Within ML-r2SCAN+rVV10, Cr9Cd3Se2S14 [P-4m2, no. 115] (remark: without LO-TO splitting) is found to have a top optical phonon of 382 cm⁻¹.
Nd on Al's site in AgAlSe2 [I-42d] was studied in ML-r2SCAN with HSE06 band edges (remark: further charges may be stable; 4f levels left out), where its transition level above valence band (0/-1) equals 2.49 eV.
Within ML-r²SCAN, the Va_N (q = 0) defect in Ta3W4N9 [P-31m, no. 162] (N-rich) is found to have a defect formation energy of 2.21 eV.
Within ML-r²SCAN, Cd2HfIr2Cu [P4/mmm, no. 123] is found to have a resistivity at 300 K of 12.0 μΩ cm.
Ca2IrAg [Fm-3m, no. 225] was studied in ML-r²SCAN, where its plasma frequency equals 3.94 eV.
Within ML-r2SCAN with HSE06 band edges, the H_i defect in BaCu2O2 [I4_1/amd, no. 141] (remark: further charges may be stable) is found to have a transition level above valence band (+1/0) of 1.79 eV.
Within ML-r2SCAN+U, ZnMnO(VO4) [C2/c, no. 15] (for T = 300 K) is found to have an isotopically pure lattice thermal conductivity of 3.7 W/(m K).
Within ML-r²SCAN, the copper–molybdenum anti-site defect pair in Mo2Cu3 [Cmce, no. 64] (charge: 0) is found to have an energy to exchange two nearby atoms of 1.17 eV.
a-Al0.53Si0.47O1.535N0.133 was studied in an ML model of a learned potential, where its density equals 2.62 g/cm³.
amorphous Ti0.5Sc0.5O1.27N0.32 on 4H-SiC was studied in ML-r2SCAN with hybrid band edges (remark: a learned potential made the glass; this method failed a lab check), where its electron barrier equals -0.53 eV.
a Ga2AsP channel with an Y0.7P0.3O1.8 dielectric was studied in ML-r2SCAN with hybrid band edges (remark: a learned potential made the glass; this method failed a lab check), where its electron barrier equals 2.32 eV.
Within ML-r²SCAN, the (101) surface of AlGaCo5Ir4O5 [P4/mmm] is found to have a work function of 4.87 eV.